Predictions of a model fitted to DFT for possibly hypothetical materials (not first-principles results):

ML-HSE06 + SOC run on junction between InSb and In0.875Al0.125Sb on CdTe(001) (remark: this method failed a lab check) finished: barrier height for electrons going from InSb to In0.875Al0.125Sb = 0.13 eV